Estimated by a model fitted to DFT

Task: estimate the ML-predicted HSE06 result for the S_O-S_O complex in α-Al2O3.
Answer: binding energy of the +2 complex 1.63 eV

Task: estimate the estimated HSE06 result for an Y_Hf substitution beside substitutional Te on the O sublattice in monoclinic HfO2 (P21/c).
Answer: binding energy of the -3 complex 0.16 eV

Q: What does ML-predicted HSE06 give for B at a Si site next to substitutional Cu on the Si sublattice in diamond cubic Si?
A: The energy gain upon B_Si(-1) + Cu_Si(+1) + h⁺ → B_Si–Cu_Si(+1) is 0.45 eV.

Task: estimate the estimated HSE06 result for the B_Ga-Be_Ga pair in zinc-blende GaAs.
Answer: binding energy (positive if they attract) (between neutral defects) -0.07 eV

Q: What does estimated HSE06 give for an interstitial N atom and the Al_Si substitutional defect side by side in 4H-SiC?
A: The binding energy (Fermi level at the valence band's top) is 1.42 eV.

Task: estimate the ML-estimated HSE06 result for the Nb_Si-S_O complex in α-quartz SiO2.
Answer: binding energy (positive if they attract) (between neutral defects) 0.65 eV

Task: estimate the ML-HSE06 result for a nearest-neighbor pair of yttrium on the gallium site and magnesium in place of one gallium atom in wurtzite GaN.
Answer: complex binding energy, Mg_Ga(-1) + Y_Ga(0) → Mg_Ga–Y_Ga(-1) 0.01 eV

Q: What does ML-predicted HSE06 give for F on O's site next to Mo on Ge's site in alpha-quartz GeO2?
A: The E_B (neutral) is 1.26 eV.

Task: estimate the ML-predicted HSE06 result for a missing boron atom paired with a fluorine atom at an interstitial site in h-BN (P63/mmc).
Answer: binding energy (positive if they attract) (v_B(-2) + F_i(-1) → v_B–F_i(-3)) 0.08 eV

Task: estimate the ML-predicted HSE06 result for the 1NN complex of Zn at an interstitial site with the F-on-O substitution in wurtzite ZnO.
Answer: pair binding energy at total charge +1 -0.36 eV

Q: What does surrogate HSE06 give for P on O's site next to interstitial Li in HfZrO4 (Pc) (an ordered alloy)?
A: The binding energy with the Fermi level at mid-gap is 0.4 eV.

Q: What does ML-HSE06 give for Ag on Al's site next to K on Al's site in wurtzite AlN?
A: The Fermi-level-dependent binding energy at the valence band's top is 0.35 eV.

Task: estimate the ML-predicted HSE06 result for a nearest-neighbor pair of a F_i interstitial and substitutional O on the N sublattice in Si2N2O (Cmc21).
Answer: binding energy with the Fermi level at the conduction band's bottom 0.09 eV

Task: estimate the ML-estimated HSE06 result for the P_O-Y_Zr pair in monoclinic ZrO2.
Answer: stabilization energy of the pair in P_O(+7) + Y_Zr(-1) → P_O–Y_Zr(+6) 1.62 eV

Q: What does ML-estimated HSE06 give for a complex of one Zn atom in place of a host Mo atom and an extra F atom between lattice sites at nearest-neighbour separation in bulk 2H-MoS2?
A: The binding energy (positive if they attract) (Zn_Mo(-2) + F_i(-1) → Zn_Mo–F_i(-3)) is -0.58 eV.

Task: estimate the ML-predicted HSE06 result for the In_Sn-Sr_Sn complex in rutile SnO2 (P42/mnm).
Answer: binding energy, neutral complex from neutral partners 0.94 eV